non-crystalline Zn0.54P0.27Ga0.19O1.5 / ML-r²SCAN+rVV10 (remark: a learned potential made the glass) / density: 4.39 g/cm³
Sn5(PO4)6 [R-3], Sn vacancy, in the growth that favours it most / ML-r²SCAN with HSE06 band edges (remark: further charges may be stable) / energy of defect formation with the Fermi level at the gap centre: 4.28 eV
ordered Mg0.2Zn0.8Te [I-4m2], Te-on-Zn antisite defect / ML-r²SCAN+rVV10 with HSE06 band edges (remark: further charges may be stable) / trap level E_t − E_v (+/0): 0.50 eV
Pd3Mn3Te2O16 [Cm] / ML-r²SCAN+U / bulk modulus: 137 GPa
Sr2P2S6 [Imma] / ML-r2SCAN / clamped-ion permittivity ε_∞ computed with the r2SCAN functional: 4.60
Hf3Au2Ag3 [C2/m] / ML-r2SCAN / bulk modulus: 135 GPa
V2O3(SO3)2 [P2_1/c], vanadium interstitial, in the growth that favours it most / ML-r²SCAN+rVV10 with HSE06 band edges (remark: further charges may be stable) / energy of defect formation with the Fermi level at the gap centre: 2.19 eV
CaMg7Fe2O10 [Pnma] / ML-r²SCAN+U+rVV10 / average hole effective mass: 15.7 mₑ
YPaO4 [R-3m], at 300 K / ML-r2SCAN / lattice thermal conductivity κ_l in the absence of isotopic disorder: 10.1 W/m·K
β-Al0.75In0.5Ga0.75O3/β-Al0.25Ga1.75O3 heterojunction, strained to β-AlGaO3 (010) / an ML model of a dielectric-dependent hybrid + spin-orbit coupling (remark: this method failed a lab check) / conduction-band edge of β-Al0.25Ga1.75O3 above that of β-Al0.75In0.5Ga0.75O3: 0.41 eV
LaCuZrN2 (001) surface [Pm] / ML-r2SCAN / surface energy per unit area: 1.22 J/m^2
In0.375Ga0.625As0.4375Sb0.5625/In0.875Ga0.125As0.625P0.375 heterojunction, strained to InP (001) / ML-HSE06 + spin-orbit coupling (remark: this method failed a lab check) / conduction-band edge of In0.875Ga0.125As0.625P0.375 above that of In0.375Ga0.625As0.4375Sb0.5625: -0.33 eV
AlTa/a-ZrO2 stack, with 2 interfacial O atoms per nm² / ML-r2SCAN (remark: a learned potential made the glass) / work of adhesion W_ad for rigid separation: 3.08 J/m^2
a-Co0.73B0.23Mo0.04 / ML-r2SCAN (remark: a learned potential made the glass) / formation energy: 0.04 eV per atom
LaY3Co2C8 [R-3m] / ML-r2SCAN / plasma energy ħω_p: 1.67 eV
Y2WO6 [Pmn2_1], neutral O vacancy, O-rich / ML-r2SCAN / E_form: 5.50 eV